Provenance: each value below was estimated by a machine-learned model emulating the named method, and none was calculated or measured. Some random noise has been added.

For reference, the surrogate HSE binding energy (positive if they attract) (between neutral defects) for a Pd interstitial defect paired with a N interstitial defect (Pd(i)–N(i)) in hafnon (HfSiO4) is about 4.91 eV.
Our surrogate HSE estimate of the pairing energy for neutral pair from neutral constituents (energy cost of separating the pair) for the Fe_i–Nb_i center in ZrSiO4 (No. 141) is about 0.24 eV.
For a substitutional Nb impurity at the Zn site adjacent to the Mn interstitial in zinc selenide, the association energy for neutral defects (isolated defects minus complex) expected from surrogate HSE is 2.56 eV.
The short answer is that the surrogate HSE complex binding energy for neutral pair from neutral constituents (positive if bound) for a W(B)-Co(i) pair in h-BN is about 2.1 eV.
This section concerns the Pd_Sn-Li_i complex in tetragonal OSn, whose binding energy (positive if they attract) (between neutral defects) in surrogate HSE is 2.3 eV.
If surrogate HSE is used for a nearest-neighbor Niᵢ–Sᵢ pair in gallium antimonide, the resulting pairing energy for neutral pair from neutral constituents (energy cost of separating the pair) is 1.1 eV.
Method: surrogate HSE; property: pair binding energy (neutral pair from neutral constituents, energy cost of separating the pair); structure: a Ta–Hf defect pair (Ta_Ce–Hf_i) in ceria (CeO2) (Fm-3m); value: 1.2 eV.
The entry for the F_C-Niᵢ complex in cubic diamond (C) records the surrogate HSE pairing energy (neutral defects, energy released on pairing) as 7.3 eV.
Question: For the Al adatom as a nearest neighbour of substitutional Zn on the W site in ML WS2, what is the neutral-pair binding energy (positive when the pair is more stable than its separate neutral parts) in surrogate HSE? Answer: about 3.1 eV.
Checked the surrogate HSE binding energy Eb for neutral pair from neutral constituents (positive = bound) for the Ga–Mo complex (Ga_Si–Moᵢ) in 4H-SiC and got about 3.1 eV.
